Estimates, from a fitted model

# ML-estimated atomic volume Ω [Å³]; ML-estimated highest phonon frequency [cm⁻¹]
MnPt3O4: 11.89, 650
H5C4SeCl2O2: 13.04, 3100
Ca2Cu(SH)6: 15.24, 2500
TiAgMg2: 19.00, 290
LaSrO3: 16.67, 590
RbSm2CuO4: 16.69, 650
Cs2Se: 44.1, 100
Tb3Se2S2: 23.3, 280